Estimated by a model fitted to DFT

When an Al$_{\mathrm{C}}$-F$_{\mathrm{C}}$ pair in 4H-silicon carbide (space group P6$_{3}$mc, no. 186) is calculated with ML-predicted HSE06, the binding energy (positive if they attract) (Al_C(0) + F_C(+3) → Al_C–F_C(+3)) is 0.93 eV. When a B$_{\mathrm{Hf}}$-W$_{\mathrm{Hf}}$ pair in monoclinic hafnium oxide (space group P2$_{1}$/c, no. 14) is calculated with ML-estimated HSE06, the binding energy (positive if they attract) (B_Hf(+1) + W_Hf(+2) → B_Hf–W_Hf(+3)) is 0.25 eV. We ran surrogate HSE06 on a pair made of substitutional Ag on the Be site and substitutional Si on the Be site in wurtzite BeO and found that its binding energy (positive if they attract) (Fermi level at the valence band's top) is -0.75 eV. We ran ML-HSE06 on a vacancy of Al next to interstitial vanadium (V, which isn't a vacancy) in zinc-blende AlAs (space group F-43m) and found that its binding energy (positive if they attract) (between neutral defects) is 3.28 eV. When a Sn$_{\mathrm{Ga}}$-Cr$_{\mathrm{i}}$ pair in GaN (gallium nitride) is calculated with ML-HSE06, the binding energy (positive if they attract) (Sn_Ga(+1) + Cr_i(+2) → Sn_Ga–Cr_i(+3)) is -1.07 eV. When a N$_{\mathrm{Ge}}$-O$_{\mathrm{Ge}}$ pair in Ge (germanium) is calculated with ML-estimated HSE06, the binding energy (positive if they attract) (N_Ge(-1) + O_Ge(0) → N_Ge–O_Ge(-1)) is 1.88 eV. We ran surrogate HSE06 on a Sn$_{\mathrm{Zr}}$-Sr$_{\mathrm{Zr}}$ pair in monoclinic zirconia (space group P2$_{1}$/c, no. 14) and found that its binding energy (positive if they attract) (Sn_Zr(0) + Sr_Zr(-2) → Sn_Zr–Sr_Zr(-2)) is 0.24 eV. When a Ba$_{\mathrm{Ga}}$-N$_{\mathrm{O}}$ pair in β-gallium oxide is calculated with ML-HSE06, the binding energy (positive if they attract) (between neutral defects) is 0.97 eV. We ran ML-estimated HSE06 on a Mg$_{\mathrm{Si}}$-Na$_{\mathrm{i}}$ pair in β-silicon nitride (space group P6$_{3}$/m, no. 176) and found that its binding energy (positive if they attract) (Mg_Si(-1) + Na_i(+1) → Mg_Si–Na_i(0)) is 1 eV. When a Fe$_{\mathrm{Ge}}$-Sr$_{\mathrm{Ge}}$ pair in rutile germanium dioxide (space group P4$_{2}$/mnm, no. 136) is calculated with estimated HSE06, the binding energy (positive if they attract) (Fe_Ge(0) + Sr_Ge(0) → Fe_Ge–Sr_Ge(0)) is 1.13 eV. We ran ML-HSE06 on Re on Si's site next to Sn on Si's site in ZrSiO4 (space group I41/amd) and found that its binding energy (positive if they attract) (between neutral defects) is 0.11 eV. When a Ge$_{\mathrm{Si}}$-Zn$_{\mathrm{Si}}$ pair in alpha-quartz silica is calculated with ML-HSE06, the binding energy (positive if they attract) (Ge_Si(0) + Zn_Si(-2) → Ge_Si–Zn_Si(-2)) is 0.06 eV. We ran ML-estimated HSE06 on a F$_{\mathrm{O}}$-Cu$_{\mathrm{i}}$ pair in orthorhombic Si$_{2}$N$_{2}$O (disilicon dinitride oxide) (space group Cmc2$_{1}$, no. 36) and found that its binding energy (positive if they attract) (F_O(-1) + Cu_i(-1) → F_O–Cu_i(-2)) is 0 eV. We ran estimated HSE06 on a F$_{\mathrm{O}}$-C$_{\mathrm{i}}$ pair in MgO (magnesium oxide) and found that its binding energy (positive if they attract) (F_O(+1) + C_i(-2) → F_O–C_i(-1)) is 2.03 eV. When a Ga$_{\mathrm{O}}$-Ni$_{\mathrm{i}}$ pair in α-alumina is calculated with ML-predicted HSE06, the binding energy (positive if they attract) (Ga_O(+3) + Ni_i(+1) → Ga_O–Ni_i(+4)) is -0.42 eV. When a N$_{\mathrm{i}}$-N$_{\mathrm{i}}$ pair in hexagonal lanthanum oxide (space group P-3m1, no. 164) is calculated with estimated HSE06, the binding energy (positive if they attract) (N_i(+1) + N_i(+1) → N_i–N_i(+2)) is 1.36 eV.